| Compound | Space group | Method | Localised surface plasmon Q factor (−ε1/ε2) for 633 nm light |
|---|---|---|---|
| Ag5La10Nb3Ni2 | No. 13 | ML-r2SCAN | 0.32 |
| Ag2CaSi | No. 63 | ML-r2SCAN | 0.05 |